Learned estimates of DFT results for materials that may not exist:

We ran ML-r2SCAN on HfTa9Be21Co12Si5 [P1] and found that its largest atomic magnetic moment is 0.66 Bohr magnetons.
We ran ML-r2SCAN on BaCa₃Al₉Pt₂ [Cmcm, orthorhombic] and found that its rms band velocity at the Fermi level is 4.86 ×10⁵ m/s.
We ran ML-r2SCAN+U on SrIn₁₀O₁₇ [C2/c, monoclinic] and found that its predicted band gap volume deformation potential is -4.15 eV.
We ran ML-r2SCAN on Ir₅InGa₄ [P4/mmm, tetragonal] and found that its resistivity × MFP along the best axis is 14.2 ×10⁻¹⁶ Ω m².
When ErTi₁₄Mn₉Ge₇O₄₇ [R3, rhombohedral] is calculated with ML-r2SCAN+U shifted to the HSE06 gap, the n(589 nm) is 2.49.
When Ca₂Ir₃CuGe₄ [P4̄m2, tetragonal] is calculated with ML-r2SCAN, the density of states at the Fermi level with spin-orbit coupling is 0.523 per eV per atom.
We ran ML-r2SCAN on Ga₅Ge [Immm, orthorhombic] and found that its density of states at the Fermi level with spin-orbit coupling is 0.372 per eV per atom.
We ran ML-r2SCAN on the (100) surface of Cd2RhNbO6 [P21/c] and found that its directionally averaged tensile surface stress is 0.20 N/m.
When Sr3Cu2Al2O5S2 [I4/mmm] is calculated with ML-r2SCAN, the V/N is 13.8 Å³/atom.
When Co₂TiZrO₆ [P2₁/c, monoclinic] is calculated with ML-r2SCAN+U+rVV10, the predicted smallest valence-to-conduction band separation at the same k-point is 2.68 eV.
We ran ML-r2SCAN on AgAl(SeO₄)₂ [R3̄, rhombohedral] and found that its stiffness matrix element C12 is 50 GPa.
When Ca2MnO3 [I4/mmm] is calculated with ML-r2SCAN+U, the magnetic transition temperature from mean-field theory (MFT) is 63 K.
When the (011̄3) surface of Sr₃Se₂Te [P3̄m1, trigonal] is calculated with ML-r2SCAN+rVV10, the energy of filled surface states above the top of the valence band is 0.170 eV.
We ran ML-r2SCAN on Pa₃P₄ [I4̄3d, cubic] and found that its total magnetic moment per atom is 0.201 μB per atom.
When CaMn₆GeO₁₂ [I4₁/acd, tetragonal] is calculated with ML-r2SCAN+U shifted to the HSE06 gap, the absorption threshold for vertical transitions at α = 1 μm⁻¹ is 2.41 eV.
We ran ML-r2SCAN+rVV10 on a NbP(001)/ThN(111) junction, coincidence cell 3 and found that its closest atomic contact across the interface is 2.58 Å.